ML estimates for possibly hypothetical materials (not calculations):

ML-r2SCAN run on Ga₂Ba₃Si₂ (space group No. 71), (001) facet finished: work function = 1.65 eV
ML-r2SCAN run on Ga₃Pt₄La₂ (space group No. 64), (101) facet finished: work function = 3.63 eV
ML-r2SCAN run on PdLu₂C₃ (space group No. 129), (102) facet finished: work function = 3.34 eV
ML-r2SCAN run on AuCu₄ZnO₈ (space group No. 87), (101) facet finished: work function = 6.03 eV
ML-r2SCAN run on Ga₂La₃Ca₃Ge₄ (space group No. 123), (111) facet finished: work function = 3.20 eV
ML-r²SCAN+rVV10 run on TiHfP (space group No. 62), (112) facet finished: work function = 3.87 eV
ML-r²SCAN+rVV10 run on In₃Pd₂ (space group No. 164), (011̄2) facet finished: work function = 4.44 eV
ML-r2SCAN run on Ni2PbSi (space group Pbcm), (111) surface finished: work function = 4.26 eV
ML-r2SCAN run on Ir₂SiBe₃ (space group No. 166), (112̄3) facet finished: work function = 4.81 eV
ML-r2SCAN run on MgFe (space group No. 12), (510) facet finished: work function = 3.92 eV
ML-r²SCAN+rVV10 run on Re₆Ta₁₀MgEu₂Te (space group No. 156), (101̄1) facet finished: work function = 3.65 eV
ML-r2SCAN run on Ni₅Mn₂Ge (space group No. 59), (010) facet finished: work function = 4.55 eV
ML-r2SCAN run on La4Pd10Si21 (space group C2/m), (001) surface finished: work function = 4.53 eV
ML-PBEsol run on In₄RhPr (space group No. 63), (131) facet finished: work function = 4.07 eV
ML-r²SCAN+rVV10 run on Bi₂Ga₂Sr (space group No. 10), (001) facet finished: work function = 3.97 eV
ML-r2SCAN run on Al₅Ru₆Fe (space group No. 65), (010) facet finished: work function = 4.74 eV